- NiAl(110) on NbO(110) (niobium monoxide structure): ML-r2SCAN+rVV10 (remark: this method failed a lab check) contact angle 69 degrees
- Cd2GeO4 [Fddd]: ML-r2SCAN, of the electrons alone, at long wavelengths refractive index 2.01
- Na2La5In4Ga2Co [P3m1]: ML-DFT (r2SCAN) interband ε2 (2 eV) 21.4
- Ni5Cu2Ru [Ima2]: ML-DFT (r2SCAN) absorption of a small sphere in water (400 to 700 nm) 13.1 μm²/μm³
- SrLaYHfCON2 [P4/nmm]: ML-DFT (r2SCAN) cohesive energy 6.37 eV/atom
- CaNi5B2 [Immm]: ML-DFT (r2SCAN) density 6.58 g/cm³
- Pm-3m YPt3(110) on P4/mmm MnPd(001): ML-r2SCAN+rVV10 contact potential 0.64 eV
- GaH2V3O10 [P21/c]: ML-DFT (r2SCAN) elastic constant (C44) 25.8 GPa
- TaAl2B2 [P212121]: ML-DFT (r2SCAN) elastic constant (C44) 119.5 GPa
- zinc-blende AlSb (110)/cubic SiC2N4 (100) interface: ML-r2SCAN+rVV10 shortest distance across 1.84 Å
- La3CaZrS7 [P63]: ML-r2SCAN+rVV10 states at Fermi level 0.180 per eV per atom
- Pd2PtIn [Pmmn]: ML-DFT (r2SCAN) mean interband ε2 from 800 to 2500 nm 36.1